Machine-learning estimates, not calculations

{"formula": "α-gallium nitride", "case": "Gaᵢ-Fe_Ga complex", "xc": "ML-estimated HSE06", "binding energy (positive if they attract) (Fe_Ga(0) + Ga_i(+2) → Fe_Ga–Ga_i(+2)) [eV]": 2.41}
{"formula": "o-hafnium oxide", "sg": "No. 29", "case": "Ta_Hf-Be_Hf complex", "xc": "surrogate HSE06", "binding energy (positive if they attract) (Be_Hf(-2) + Ta_Hf(-3) → Be_Hf–Ta_Hf(-5)) [eV]": -0.46}